Learned estimates of DFT results for real and hypothetical materials:

Formula; Symmetry; Method; Result
cubic Pb7IrVO8; F-43m, no. 216; ML-DFT (r2SCAN); effective mass of a hole (m*h) 7.1 m0
monoclinic LiSrBiS3; P21/m, no. 11; ML-DFT (r2SCAN); effective mass of a hole (m*h) 1.23 m0
monoclinic Cs2NaGa3F12; P21/m, no. 11; ML-DFT (r2SCAN); effective mass of a hole (m*h) 20.7 m0
tetragonal KPaO2S; P4mm, no. 99; ML-DFT (r2SCAN); effective mass of a hole (m*h) 1.40 m0
Cu3Mo2O8(OH)2; P-1; ML-DFT (r2SCAN); effective mass of a hole (m*h) 10.7 m0
BeCdSn2As3P; P-1; ML-DFT (r2SCAN); effective mass of a hole (m*h) 0.319 m0
monoclinic PtAu2Br6; Pm, no. 6; ML-r2SCAN+rVV10; effective mass of a hole (m*h) 1.86 m0
rhombohedral Ba3Sr2Sn3N4F4; R3m, no. 160; ML-DFT (r2SCAN); effective mass of a hole (m*h) 1.30 m0
orthorhombic SrLaO2Br; Cmcm, no. 63; ML-DFT (r2SCAN); effective mass of a hole (m*h) 3.10 m0
tetragonal Cu2MgTiS4; P-42m, no. 111; ML-DFT (r2SCAN); effective mass of a hole (m*h) 1.66 m0
Zr6GePdO16; I-42m; an ML model of a calculation of effective masses (r2SCAN on HSE06's structure, without spin-orbit coupling); avg. mh* 4.1 m0
C14H18F2N6O6; P-1; ML-r2SCAN+rVV10; effective mass of a hole (m*h) 11.6 m0
RbK5F6; C2/m; ML-DFT (r2SCAN); effective mass of a hole (m*h) 8.8 m0
rhombohedral Sr2NiB6O12; R-3, no. 148; ML-DFT (r2SCAN); effective mass of a hole (m*h) 7.3 m0
monoclinic MnVO4·H2O; C2/c, no. 15; ML-r2SCAN+U; effective mass of a hole (m*h) 5.3 m0
rhombohedral Al2(CN2)3; R-3c, no. 167; ML-r2SCAN, averaged at 300 K, over all directions; avg. mh* 1.99 m0
MgZnAl2GeS3; Pmm2; ML-HSE06 with spin-orbit coupling where it matters, averaged at 300 K, over all directions; average hole effective mass (HSE06) 0.44 m0
trigonal Cs3In(O2)3; P3, no. 143; ML-DFT (r2SCAN); effective mass of a hole (m*h) 17.4 m0
monoclinic NaVP2S7; P21/c, no. 14; ML-r2SCAN+U; effective mass of a hole (m*h) 6.8 m0
monoclinic Ga2S3; Cc, no. 9; ML-r2SCAN+rVV10; effective mass of a hole (m*h) 1.34 m0
LaRbRaO3; C2/c; ML-DFT (r2SCAN); effective mass of a hole (m*h) 2.30 m0
Ca2ZnSnO5; Cmc21; ML-DFT (r2SCAN); effective mass of a hole (m*h) 2.80 m0
monoclinic LiMnTlBr4; Cc, no. 9; ML-r2SCAN+U+rVV10; effective mass of a hole (m*h) 2.79 m0
HfTa3Ti2In3O18; P312; ML-DFT (r2SCAN); effective mass of a hole (m*h) 3.6 m0